These calculated values have been blurred a little, so none is exact

## rhombohedral YOF (R3̄m), migration of the Ta interstitial, rhombohedral, doubly positive, unpaired electrons: 1
approximate HSE06 results
remark: In r2SCAN the search met a form with two or more host atoms on other elements' sites, 2.2 eV under the path's top
migration energy in the (0 0 1) plane: 4.17 eV

## monoclinic Al₂O₃ (C2/m), migration of the Ga interstitial, θ-phase, singly positive
approximate r2SCAN results
migration energy along [0 1 0]: 0.74 eV

## Ta (Im-3m), Si migration by the vacancy mechanism, bcc, on Ta's site, paired with a vacancy of Ta
approximate r2SCAN results
energy barrier for three-dimensional migration: 0.51 eV

## ZnS (F-43m), Cu migration by the vacancy mechanism, zinc-blende, on Zn's site, paired with a vacancy of Zn, charge -3
approximate r2SCAN results
remark: The guest and the vacancy have formal charges of one sign, so they may repel, and be kept together only by the definition
energy barrier for three-dimensional migration: 1.66 eV

## cubic GaP (F4̄3m), diffusion of Ga-site Ca via Ga vacancies, zinc-blende, net charge -4
approximate r2SCAN results
remark: The guest and the vacancy have formal charges of one sign, so they may repel, and be kept together only by the definition; The r2SCAN search in 216 sites also met a path whose top is at only about 1.9 eV
energy barrier for three-dimensional migration: 2.46 eV

## tetragonal SrTiO₃ (I4/mcm), migration of the Br interstitial, tetragonal, singly positive
approximate r2SCAN results
remark: The lowest form's or the saddle's largest moves, in the smaller cell and then in HSE06, add up to over 0.8 Å, so HSE06's value is less sure
energy barrier for three-dimensional migration: 1.11 eV

## CaF2 (Fm-3m), Sn migration by the vacancy mechanism, fluorite-type, on Ca's site, paired with a vacancy of Ca, charge 0
approximate r2SCAN results
energy barrier for three-dimensional migration: 1.63 eV

## cubic CoSi₂ (Fm3̄m), diffusion of Co-site Sn via Co vacancies, fluorite-type
approximate r2SCAN results
remark: In r2SCAN the search met a form with two or more host atoms on other elements' sites, 1.5 eV under the path's top
energy barrier for three-dimensional migration: 3.02 eV